Estimated by a model fitted to DFT

{"formula": "P63/mmc CuS(0001) on P-3m1 Ta2C(01-11)", "xc": "ML-predicted r2SCAN+rVV10", "work of separation [J/m²]": 3.07}
{"formula": "Mo3Si(100) (Pm-3n) grown on HgIn(01-12) (R-3m)", "xc": "ML-predicted r2SCAN+rVV10", "work of separation [J/m²]": 2.39}
{"formula": "Zr2Se(110) (Pnnm) grown on TiSi(001) (Pnma)", "xc": "ML-predicted r2SCAN+rVV10", "work of separation [J/m²]": 3.25}
{"formula": "P-6m2 WN(10-10) on Fm-3m Co2MnGe(100)", "xc": "ML-predicted r2SCAN+rVV10", "work of separation [J/m²]": 3.44}
{"formula": "Pm-3m ThRh3(100) on I4/mmm Ca4P2O(001)", "xc": "ML-predicted r2SCAN+rVV10", "remark": "this method failed a lab check: work of separation", "work of separation [J/m²]": 2.6}
{"formula": "Lu(0001) (P63/mmc) grown on Ti2C(110) (Fd-3m)", "xc": "ML-predicted r2SCAN+rVV10", "work of separation [J/m²]": 3.73}
{"formula": "PrMg2(111) (Fd-3m) grown on B6As(01-12) (R-3m)", "xc": "ML-predicted r2SCAN+rVV10", "remark": "this method failed a lab check: work of separation", "work of separation [J/m²]": 2.86}
{"formula": "P63/mmc Mg(0001) on R-3c Cr2O3(01-12)", "xc": "ML-predicted r2SCAN+rVV10", "remark": "this method failed a lab check: work of separation", "work of separation [J/m²]": 1.86}
{"formula": "TiSi(001) (Pnma) grown on HfGe2(010) (Cmcm)", "xc": "ML-predicted r2SCAN+rVV10", "work of separation [J/m²]": 2.74}
{"formula": "Al(111)/C-terminated W2C(110)", "xc": "ML-predicted r2SCAN+rVV10", "remark": "this method has passed no lab check, and failed one on pairs that react", "work of separation [J/m²]": 2.7}
{"formula": "TiSb2(112) (I4/mcm) grown on MnPt(101) (P4/mmm)", "xc": "ML-predicted r2SCAN+rVV10", "work of separation [J/m²]": 2.4}
{"formula": "CoPt(101) (P4/mmm) grown on InN(0001)A (P63mc)", "xc": "ML-predicted r2SCAN+rVV10", "remark": "this method failed a lab check: work of separation", "work of separation [J/m²]": 2.68}
{"formula": "Re(10-10) (P63/mmc) grown on Ir2P(100) (Fm-3m)", "xc": "ML-predicted r2SCAN+rVV10", "work of separation [J/m²]": 6.36}
{"formula": "BaPd(010) (Cmcm) grown on Hf3Ge2(100) (P4/mbm)", "xc": "ML-predicted r2SCAN+rVV10", "work of separation [J/m²]": 1.7}
{"formula": "LaGa2(0001) (P6/mmm) grown on Ni2Si(100) (Pnma)", "xc": "ML-predicted r2SCAN+rVV10", "work of separation [J/m²]": 3.12}
{"formula": "AgMg(110) on PbF2(110) (fluorite structure)", "xc": "ML-predicted r2SCAN+rVV10", "remark": "this method failed a lab check: a work of adhesion's change between two substrates", "work of separation [J/m²]": 0.81}
{"formula": "LaRh2(110) (Fd-3m) grown on InTaO4(110) (P2/c)", "xc": "ML-predicted r2SCAN+rVV10", "remark": "this method failed a lab check: work of separation", "work of separation [J/m²]": 2.77}
{"formula": "PaN(111) (Fm-3m) grown on Cu(110) (Fm-3m)", "xc": "ML-predicted r2SCAN+rVV10", "work of separation [J/m²]": 3.25}
{"formula": "Zr3O(11-23) (R-3c) grown on HgIn(10-14) (R-3m)", "xc": "ML-predicted r2SCAN+rVV10", "work of separation [J/m²]": 2.43}
{"formula": "P6/mmm SrPd5(10-10) on P63/mmc Sr(0001)", "xc": "ML-predicted r2SCAN+rVV10", "work of separation [J/m²]": 3.09}
{"formula": "Pbam Ti9Se2(010) on I4/mcm W5Si3(100)", "xc": "ML-predicted r2SCAN+rVV10", "work of separation [J/m²]": 2.35}
{"formula": "Ca(110) (Fm-3m) grown on Ti3B4(001) (Immm)", "xc": "ML-predicted r2SCAN+rVV10", "work of separation [J/m²]": 1.33}
{"formula": "Ag2BaSnS4(001) (I222) grown on CaIr2P2(10-10) (P3221)", "xc": "ML-predicted r2SCAN+rVV10", "work of separation [J/m²]": 1.24}
{"formula": "Pm-3n Cr3Si(100) on P213 RhSi(110)", "xc": "ML-predicted r2SCAN+rVV10", "work of separation [J/m²]": 4.18}
{"formula": "NbB(010) (Cmcm) grown on MgSiN2(100) (Pna21)", "xc": "ML-predicted r2SCAN+rVV10", "remark": "this method failed a lab check: work of separation", "work of separation [J/m²]": 2.76}
{"formula": "P63/mmc PtSb(10-10) on P63/mmc Be(0001)", "xc": "ML-predicted r2SCAN+rVV10", "work of separation [J/m²]": 1.04}
{"formula": "PtTe(0001) (R-3m) grown on MgSb2O6(001) (P42/mnm)", "xc": "ML-predicted r2SCAN+rVV10", "remark": "this method failed a lab check: work of separation", "work of separation [J/m²]": 0.53}
{"formula": "Hf2Si(101) (I4/mcm) grown on NbB(010) (Cmcm)", "xc": "ML-predicted r2SCAN+rVV10", "work of separation [J/m²]": 4.4}
{"formula": "I4/mcm TiSb2(101) on Fm-3m Ir(111)", "xc": "ML-predicted r2SCAN+rVV10", "work of separation [J/m²]": 3.35}
{"formula": "MgSe2(100) (Pa-3) grown on KH(100) (Fm-3m)", "xc": "ML-predicted r2SCAN+rVV10", "work of separation [J/m²]": 0.35}
{"formula": "Co2MnAl(111) (Fm-3m) grown on GaAs(111)B (F-43m)", "xc": "ML-predicted r2SCAN+rVV10", "remark": "this method failed a lab check: work of separation", "work of separation [J/m²]": 3.05}
{"formula": "Pbam Ca2SnO4(010) on R-3m AgScO2(0001)", "xc": "ML-predicted r2SCAN+rVV10", "work of separation [J/m²]": 2.22}